melt-quenched amorphous SiLaMgOxNy (Si:La:Mg = 50:35:15, O:N = 45:55)
functional: ML-r2SCAN+rVV10
remark: a learned potential made the glass
formation energy: -2.22 eV/atom

melt-quenched amorphous Ge0.33Se0.58S0.09
functional: ML-r2SCAN+rVV10
remark: a learned potential made the glass
formation energy: -0.20 eV/atom

melt-quenched amorphous Hf0.44Zr0.42Al0.14O1.93
functional: ML-r2SCAN+rVV10
remark: a learned potential made the glass
formation energy: -3.64 eV/atom

amorphous C54Si26N11H9 at 2.098 g/cm³
functional: ML-r2SCAN+rVV10
remark: a learned potential made the glass
formation energy: 0.21 eV/atom

melt-quenched amorphous Si–C–N–H (21 at.% Si, 11 at.% C, 25 at.% N and 43 at.% H, density 1.927 g/cm³)
functional: ML-r2SCAN+rVV10
remark: a learned potential made the glass
formation energy: -0.49 eV/atom

melt-quenched amorphous Ge0.36Se0.64
functional: ML-r2SCAN+rVV10
remark: a learned potential made the glass
formation energy: -0.19 eV/atom

melt-quenched amorphous Ge0.05Te0.46Se0.49
functional: ML-r2SCAN+rVV10
remark: a learned potential made the glass
formation energy: 0.07 eV/atom

amorphous Ti61Fe21B18 oxynitride with 5% N
functional: ML-r2SCAN+rVV10
remark: a learned potential made the glass
formation energy: -2.82 eV/atom

amorphous Al72Si16Hf12 oxide
functional: ML-r2SCAN+rVV10
remark: a learned potential made the glass
formation energy: -3.24 eV/atom

amorphous Si79P17Ge4 oxide
functional: ML-r2SCAN+rVV10
remark: a learned potential made the glass
formation energy: -2.79 eV/atom

amorphous Co42Hf11Ag22Ta25
functional: ML-r2SCAN
remark: a learned potential made the glass
formation energy: 0.14 eV/atom

a-Co0.87Hf0.08P0.05
functional: ML-r2SCAN
remark: a learned potential made the glass
formation energy: -0.02 eV/atom

melt-quenched amorphous Al0.49Hf0.37S0.14
functional: ML-r2SCAN+rVV10
remark: a learned potential made the glass
formation energy: -0.53 eV/atom

amorphous La81B19 oxide
functional: ML-r2SCAN+rVV10
remark: a learned potential made the glass
formation energy: -3.55 eV/atom

melt-quenched amorphous Sn0.12Te0.79S0.09
functional: ML-r2SCAN+rVV10
remark: a learned potential made the glass
formation energy: 0.03 eV/atom

melt-quenched amorphous La0.03As0.03S0.94
functional: ML-r2SCAN+rVV10
remark: a learned potential made the glass
formation energy: -0.02 eV/atom

amorphous Al65Ti26Mg9 oxynitride with 33% N
functional: ML-r2SCAN+rVV10
remark: a learned potential made the glass
formation energy: -2.58 eV/atom

amorphous Zr36Ta37N7Ti20
functional: ML-r2SCAN
remark: a learned potential made the glass
formation energy: -0.06 eV/atom

amorphous Mo51Zr35Al14 oxide
functional: ML-r2SCAN+rVV10
remark: a learned potential made the glass
formation energy: -2.84 eV/atom

amorphous B74Si26 at 2.577 g/cm³
functional: ML-r2SCAN+rVV10
remark: a learned potential made the glass
formation energy: 0.28 eV/atom

melt-quenched amorphous LaSiAlOxNy (La:Si:Al = 36:33:31, O:N = 51:49)
functional: ML-r2SCAN+rVV10
remark: a learned potential made the glass
formation energy: -2.38 eV/atom

amorphous Zn58P30Hf12 oxide
functional: ML-r2SCAN+rVV10
remark: a learned potential made the glass
formation energy: -2.32 eV/atom

a-Fe0.54Ta0.27Ni0.19
functional: ML-r2SCAN
remark: a learned potential made the glass
formation energy: 0.08 eV/atom

melt-quenched amorphous ScZrOxNy (Sc:Zr = 93:7, O:N = 69:31)
functional: ML-r2SCAN+rVV10
remark: a learned potential made the glass
formation energy: -3.11 eV/atom